Calculated results with some random noise added

Within approximate HSE06, N at a site normally held by C in the first coordination shell of the P-on-Si substitution in 4H-SiC is found to have a thermodynamic charge transition level (+2/0) from the valence band of 1.85 eV.
Within approximate HSE06, the Si_Al-Ti_Al pair in α-Al2O3 is found to have a transition level above valence band (0/-1) of 6.93 eV.
A nearest-neighbor pair of a Li interstitial and S in place of one O atom in monoclinic HfO2 in P21/c was studied in approximate HSE06 (remark: S_O–Li_i(+5) may not be converged; a level of S_O–Li_i may be missing), where its +5/+3 level relative to the VBM equals 1 eV.